{"compound": "Fr5TlBr6", "space_group": "C2/m", "method": "ML-r2SCAN+rVV10", "estimated band gap [eV]": 4.29}
{"compound": "Ag4Mn8Ga", "space_group": "Pmm2", "method": "ML-r2SCAN meta-GGA", "plasma frequency [eV]": 2.62}
{"compound": "ScH2Cl", "space_group": "R-3m", "method": "ML-r2SCAN+rVV10", "mean electron mass [electron masses]": 1.12}
{"compound": "Ta2Si on AlN(000-1)", "method": "ML-r2SCAN with HSE06 band edges", "remark": "this method failed a lab check", "electron barrier [eV]": 2.35}
{"compound": "Co2(CO3)Cl2", "space_group": "P2_1/m", "method": "ML-r2SCAN+U", "mean electron mass [electron masses]": 32}
{"compound": "amorphous Zn49As27Ta24 oxide", "method": "ML-r2SCAN+rVV10", "remark": "a learned potential made the glass", "Young's modulus [GPa]": 79}
{"compound": "amorphous SiO2/HfO2 gate stack with 75% Ac–25% P oxide dipole layer", "method": "ML-r2SCAN meta-GGA", "remark": "a learned potential made the glass; this method failed a lab check; the HfO2 is largely crystalline", "threshold shift [V]": -0.564}
{"compound": "Ti3Sb in contact with GaAs(001)", "method": "ML-r2SCAN meta-GGA", "interface energy [J/m²]": -0.05}